# Estimates from a network trained on simulations for real and hypothetical materials

## F1 K5 O16 Si4 Y4 (I-4, No. 82)
ML-DFT-r2SCAN results
elastic constant C11: 193 GPa

## Ga1 Ge4 Sn5 (P42/nmc, No. 137)
ML-DFT-r2SCAN results
elastic constant C11: 85 GPa